At the ML-r2SCAN+rVV10 with HSE06 band edges level, cubic LaB6(111)/rhombohedral KPrTe2(10-14), coincidence cell 2 (remark: this method failed a lab check; 4f levels left out) shows an n-SBH of 0.60 eV.
According to ML-DFT-HSE06, orthorhombic Zr2Ti6SnO18 (Pmn21) has an estimated VBM–CBM gap of 3.95 eV.
At the ML-r2SCAN+rVV10 level, Sr4Dy4AgCu2AuTe6Se6 (Pm) shows an isotope-pure κph at T = 300 K, averaged over directions (BTE, r2SCAN) of 0.65 W/mK.
According to ML-DFT-HSE06, triclinic Li5Ho4Si4O16F (P-1) has a high-frequency dielectric constant of 2.91.
According to ML-r2SCAN+rVV10 with HSE06 band edges, fcc Pd(110)/tetragonal Ba3SiO5(112) (remark: this method failed a lab check) has an n-SBH of 3.74 eV.
According to ML-DFT-r2SCAN, non-crystalline (SiO2)0.81(Al2O3)0.155(Ta2O5)0.036 (remark: a learned potential made the glass) has an estimated Eg (with band tails) of 4.29 eV.
At the ML-r2SCAN with hybrid band edges level, an amorphous Zr0.7Nb0.3O1.31N0.56 gate dielectric on GaN (remark: a learned potential made the glass; this method failed a lab check) shows a conduction band discontinuity ΔEc (positive if higher in Zr0.7Nb0.3O1.31N0.56) of 0.28 eV.
At the ML-DFT-r2SCAN level, a (010)-oriented surface of orthorhombic magnesium aluminate (Imma) (from the bulk band edges) shows an ionization potential of 7.09 eV.